{"formula": "GdPaO4", "sg": "R-3m", "xc": "ML-hybrid DFT (HSE06)", "ion-clamped dielectric constant": 4.57}
{"formula": "CaBiO3", "sg": "P21/c", "xc": "ML-DFT (r2SCAN)", "ion-clamped dielectric constant": 6.40}
{"formula": "LaCu3O6", "sg": "P31m", "xc": "ML-DFT (r2SCAN)", "electronic part of the relative permittivity at the r²SCAN level": 9.6}
{"formula": "YHf5Zr9O29Cl", "sg": "P1", "xc": "ML-hybrid DFT (HSE06)", "ion-clamped dielectric constant": 4.36}
{"formula": "KSb3F10", "sg": "P63", "xc": "ML-hybrid DFT (HSE06)", "ion-clamped dielectric constant": 2.47}
{"formula": "Rb2NiH6", "sg": "Fm-3m", "xc": "ML-DFT (r2SCAN)", "ion-clamped dielectric constant": 2.62}
{"formula": "Rb2Mg3Te4", "sg": "Pm", "xc": "ML-DFT (r2SCAN)", "ion-clamped dielectric constant": 4.46}
{"formula": "Y3BiOF10", "sg": "Pm", "xc": "ML-hybrid DFT (HSE06)", "ion-clamped dielectric constant": 2.74}